Surrogate-model predictions

compound & theory & remark & W$_{sep}$ [J/m²] \\
\hline
cubic TiIr$_{3}$ (111) with an orthorhombic Mo$_{2}$C (010) overlayer & estimated r2SCAN+rVV10 & - & 5.08 \\
cubic Co$_{2}$FeGa (111) with a hexagonal Ta$_{2}$GaC (0001) overlayer & estimated r2SCAN+rVV10 & - & 5.46 \\
orthorhombic SrIn$_{2}$O$_{4}$ (001) with a tetragonal TiAl (101) overlayer & estimated r2SCAN+rVV10 & this method failed a lab check: work of separation & 2.42 \\
hexagonal YbSi$_{2}$ (11$\bar{2}$1) with a tetragonal VNi$_{3}$ (001) overlayer & estimated r2SCAN+rVV10 & - & 3.51 \\
Fm-3m Co(111) on P-3m1 CaZn2As2(0001) & estimated r2SCAN+rVV10 & this method failed a lab check: work of separation & 1.85 \\
cubic HfIr$_{3}$ (100) with an orthorhombic YGe (001) overlayer & estimated r2SCAN+rVV10 & - & 4.14 \\
monoclinic Cu$_{2}$SiS$_{3}$ (010) with a trigonal SrMg$_{2}$As$_{2}$ (0001) overlayer & estimated r2SCAN+rVV10 & - & 0.85 \\
I4/mcm Zr2Ni(101) on P63/mmc Cd(0001) & estimated r2SCAN+rVV10 & - & 2.38 \\
tetragonal TeO$_{2}$ (101) with a rhombohedral PtCoO$_{2}$ (11$\bar{2}$0) overlayer & estimated r2SCAN+rVV10 & this method failed a lab check: work of separation & 1.41 \\
cubic Nb (110) with a cubic Mo$_{3}$Ga (111) overlayer & estimated r2SCAN+rVV10 & - & 4.55 \\
orthorhombic TlAgTe (101) with a hexagonal WC (11$\bar{2}$0) overlayer & estimated r2SCAN+rVV10 & this method failed a lab check: work of separation & 1.77 \\
cubic YNiSb (100) with a cubic SrTiO$_{3}$ (100) overlayer & estimated r2SCAN+rVV10 & - & 1.68 \\
tetragonal Ba$_{4}$Sb$_{2}$O (001) with an orthorhombic Bi$_{2}$TeO$_{6}$ (010) overlayer & estimated r2SCAN+rVV10 & - & 1.3 \\
rhombohedral CuInO$_{2}$ (01$\bar{1}$2) with a cubic ScPtSb (100) overlayer & estimated r2SCAN+rVV10 & - & 1.47 \\
hexagonal YGa$_{2}$ (10$\bar{1}$1) with a hexagonal PtSb (10$\bar{1}$0) overlayer & estimated r2SCAN+rVV10 & - & 1.63 \\
orthorhombic OsP$_{2}$ (010) with an orthorhombic Ag$_{2}$SO$_{4}$ (001) overlayer & estimated r2SCAN+rVV10 & - & 1.58 \\
HfO$_{2}$ (110) (polar orthorhombic hafnia structure)/Na (110) interface & estimated r2SCAN+rVV10 & this method failed a lab check: a work of adhesion's change between two substrates & 0.86 \\
cubic LiZn (111) with a cubic TiN (100) overlayer & estimated r2SCAN+rVV10 & - & 1.25 \\
orthorhombic P (010) with a TiSi$_{2}$ (001) [Cmcm] overlayer & estimated r2SCAN+rVV10 & this method failed a lab check: work of separation & 0.73 \\
monoclinic HfSe$_{3}$ (101) with a tetragonal Pt$_{2}$Si (101) overlayer & estimated r2SCAN+rVV10 & this method failed a lab check: work of separation & 1.03 \\
tetragonal XeF$_{2}$ (101) with a cubic NiO (100) overlayer & estimated r2SCAN+rVV10 & - & 1.13 \\
cubic CdTe (100) with a hexagonal TiSe (10$\bar{1}$0) overlayer & estimated r2SCAN+rVV10 & this method failed a lab check: work of separation & 1.08 \\
TiSi$_{2}$ (001) [Fddd] with a hexagonal TaGe$_{2}$ (0001) overlayer & estimated r2SCAN+rVV10 & - & 4.39 \\
tetragonal PrOCl (001) with a cubic Ta (110) overlayer & estimated r2SCAN+rVV10 & this method failed a lab check: work of separation & 0.73 \\